Surrogate-model predictions

surrogate HSE06 hybrid DFT predicts that the complex formed by a nitrogen interstitial and a vanadium interstitial in Si has a binding energy (positive if they attract) (N_i(-1) + vanadium_i(+1) → N_i–vanadium_i(0)) of 2.29 eV. ML-predicted HSE06 hybrid DFT gives I on O's site next to Si on Zr's site in monoclinic ZrO2 in P21/c (remark: shallow levels aren't counted) a transition level above valence band (+3/+1) of 0.82 eV. ML-estimated r2SCAN meta-GGA predicts that vanadium migration by the interstitial mechanism in GaSb in F-43m (zinc-blende, charge +2) has a migration barrier of 1.23 eV. surrogate HSE06 hybrid DFT predicts that the complex formed by phosphorus at the aluminum position and yttrium at the aluminum position in Al1 N1 (remark: shallow levels aren't counted) has a transition level below conduction band (+2/0) of 1.81 eV.